Within ML-r2SCAN+U, MnMoPoO6 (space group Cc) is found to have a μ_0M_s of 0.035 T.